Machine-learning estimates, not calculations

| compound | theory | remark | result |
|---|---|---|---|
| W(110) [Im-3m] deposited on orthorhombic Pd2B(101) | surrogate r2SCAN+rVV10 | - | work per unit area to separate the interface into two free surfaces 4.37 J/m2 |
| Cu(001) bonded to B-terminated MoB2(0001) (rhombohedral MoB2 type) | surrogate r2SCAN+rVV10 | this method has passed no lab check, and failed one on pairs that react | reversible work per unit area to separate the interface into two free surfaces 3.41 J/m2 |
| Fm-3m KI(110) on P-4m2 AlInAs2(112) [zincblende (110)] | surrogate r2SCAN+rVV10 | - | work per unit area to separate the interface into two free surfaces 0.26 J/m2 |
| Fm-3m KH(100) on Fm-3m KI(100) | surrogate r2SCAN+rVV10 | - | work per unit area to separate the interface into two free surfaces 0.19 J/m2 |
| hexagonal NdGa2(0001) deposited on cubic YB12(100) | surrogate r2SCAN+rVV10 | - | work per unit area to separate the interface into two free surfaces 3.11 J/m2 |
| P-6m2 NbN(10-10) on P63/m Si3N4(10-10) | surrogate r2SCAN+rVV10 | this method failed a lab check: work of separation | work per unit area to separate the interface into two free surfaces 2.06 J/m2 |
| cubic ScNi2(100) deposited on rhombohedral RbTmO2(0001) | surrogate r2SCAN+rVV10 | this method failed a lab check: work of separation | work per unit area to separate the interface into two free surfaces 0.41 J/m2 |
| cubic LaB6(111) deposited on tetragonal TaNi2(110) | surrogate r2SCAN+rVV10 | - | work per unit area to separate the interface into two free surfaces 2.99 J/m2 |
| orthorhombic FeAs2(101) deposited on rhombohedral KDyS2(10-14) | surrogate r2SCAN+rVV10 | - | work per unit area to separate the interface into two free surfaces 0.82 J/m2 |
| tetragonal MoSi2(110) deposited on rhombohedral NaTmS2(0001) | surrogate r2SCAN+rVV10 | this method failed a lab check: work of separation | work per unit area to separate the interface into two free surfaces 0.38 J/m2 |